Estimates for ideal, clean interfaces

Formula, Theory, Remark, Result
sodium(110) coating on gallium phosphate (01−12) (berlinite structure), surrogate r2SCAN+rVV10, this method failed a lab check: a work of adhesion's change between two substrates, interface separation energy 1.6 J/m²
orthorhombic FeAl3Si2(001) on bcc cesium(110), surrogate r2SCAN+rVV10, -, work of separation per unit area 1.08 J/m²
tetragonal nickel fluoride (100) on cubic zirconia(111), surrogate r2SCAN+rVV10, -, work of separation per unit area 1.33 J/m²
orthorhombic cobalt digermanide (201) on antifluorite dirhodium phosphide (110), surrogate r2SCAN+rVV10, -, work of separation per unit area 2.88 J/m²
beryllium(0001) coating on PdCoO2(01−11) (delafossite structure), surrogate r2SCAN+rVV10, "this method has passed no lab check, and failed one on pairs that react", interface separation energy 3.52 J/m²
orthorhombic scandium monosilicide (010) on trigonal titanium ditelluride (0001), surrogate r2SCAN+rVV10, -, work of separation per unit area 1.26 J/m²
NaCl-type thorium monoselenide (100) on C15 YRh2(100), surrogate r2SCAN+rVV10, -, work of separation per unit area 2.63 J/m²
chalcopyrite copper aluminum ditelluride (110) on cubic MgRh2O4(110), surrogate r2SCAN+rVV10, -, work of separation per unit area 2.21 J/m²
orthorhombic Pd2B(010) on orthorhombic Sr3As4(010), surrogate r2SCAN+rVV10, this method failed a lab check: work of separation, work of separation per unit area 1.42 J/m²
cubic silver phosphate (110) on perovskite SrBiO3(010), surrogate r2SCAN+rVV10, -, work of separation per unit area 1.05 J/m²
cubic Laves phase ScNi2(111) on tetragonal iron palladium (101), surrogate r2SCAN+rVV10, -, work of separation per unit area 3.83 J/m²
I41md NbAs(103) on P63/mmc TlInS2(0001), surrogate r2SCAN+rVV10, this method failed a lab check: work of separation, work of separation per unit area 0.53 J/m²